Machine-learning estimates, not calculations

With ML-r2SCAN+rVV10, we obtain for a Nb₃Te₄(101̄0)/BeSe(110) stack (remark: this method failed a lab check: work of separation) an interfacial work of separation of 1 J/m^2. With ML-r2SCAN+rVV10, we obtain for a ScNi₂(111)/Na₂HgO₂(110) stack (remark: this method failed a lab check: work of separation) an interfacial work of separation of 3 J/m^2. Calculations on a Sc₃InN(100)/Be₂C(111) stack with ML-r2SCAN+rVV10 (remark: this method failed a lab check: work of separation) yield an interfacial work of separation of 1.5 J/m^2. Calculations on a tetragonal GeO₂(110)/BaSiO₃(001) stack with ML-r2SCAN+rVV10 yield an interfacial work of separation of 0.7 J/m^2. Calculations on a PrHg(111)/YIr₂(111) stack with ML-r2SCAN+rVV10 yield an interfacial work of separation of 3.9 J/m^2. Calculations on a MnPt(101)/Rh₂P(100) stack with ML-r2SCAN+rVV10 yield an interfacial work of separation of 4.1 J/m^2. Calculations on P6/mmm YSi2(10-10) on Cmcm Pd3Te2(110) with ML-r2SCAN+rVV10 yield an interfacial work of separation of 2.5 J/m^2. With ML-r2SCAN+rVV10, we obtain for a cubic La(111)/Cu₆Sn₅(100) stack an interfacial work of separation of 2.3 J/m^2. Calculations on the interface between Pd(001) and WSi-ended W₅Si₃(110) (W5Si3 type) with ML-r2SCAN+rVV10 (remark: this method has passed no lab check, and failed one on pairs that react) yield an interfacial work of separation of 4.8 J/m^2. With ML-r2SCAN+rVV10, we obtain for a Cu(100)/TiAl₃(001) stack an interfacial work of separation of 3.3 J/m^2. With ML-r2SCAN+rVV10, we obtain for a FeNi₃(100)/cubic CuI(110) stack (remark: this method failed a lab check: work of separation) an interfacial work of separation of 1.5 J/m^2. With ML-r2SCAN+rVV10, we obtain for a MoP(101̄0)/TaO₂(110) stack an interfacial work of separation of 1.4 J/m^2. With ML-r2SCAN+rVV10, we obtain for a MoP(101̄1)/Mo₃B₂(110) stack an interfacial work of separation of 5.3 J/m^2. With ML-r2SCAN+rVV10, we obtain for Pm-3n Mo3Ga(110) on Fm-3m Na2Se(110) (remark: this method failed a lab check: work of separation) an interfacial work of separation of 1.6 J/m^2. Calculations on Pm-3m TiIr3(100) on Fd-3m Si(100) with ML-r2SCAN+rVV10 (remark: this method failed a lab check: work of separation) yield an interfacial work of separation of 5.9 J/m^2. Calculations on a Ru(0001)/ZnAs(001) stack with ML-r2SCAN+rVV10 (remark: this method failed a lab check: work of separation) yield an interfacial work of separation of 2.8 J/m^2. Calculations on a TiSe(101̄0)/SiO₂(001) [P4₁2₁2] stack with ML-r2SCAN+rVV10 (remark: this method failed a lab check: work of separation) yield an interfacial work of separation of 1.7 J/m^2. Calculations on a TmIn₃(111)/rhombohedral CuAlO₂(112̄0) stack with ML-r2SCAN+rVV10 (remark: this method failed a lab check: work of separation) yield an interfacial work of separation of 1.3 J/m^2. Calculations on a TiAl(001)/Ta₂N(112̄1̄) stack with ML-r2SCAN+rVV10 yield an interfacial work of separation of 5 J/m^2. Calculations on I-42d CuGaS2(101) on C2/m In2Ge2O7(010) with ML-r2SCAN+rVV10 yield an interfacial work of separation of 0.8 J/m^2. Calculations on the interface between Al(001) and C-ended W₂C(110) (ζ-Fe2N type) with ML-r2SCAN+rVV10 (remark: this method has passed no lab check, and failed one on pairs that react) yield an interfacial work of separation of 2.7 J/m^2. With ML-r2SCAN+rVV10, we obtain for an YNbO₄(010)/CdO(100) stack an interfacial work of separation of 0.7 J/m^2. Calculations on an ilmenite-type CaSnO₃(011̄2)/CuSbS₂(001) stack with ML-r2SCAN+rVV10 yield an interfacial work of separation of 0.7 J/m^2. Calculations on Fm-3m TbAs(100) on Cmcm ZrSi(010) with ML-r2SCAN+rVV10 yield an interfacial work of separation of 1.3 J/m^2.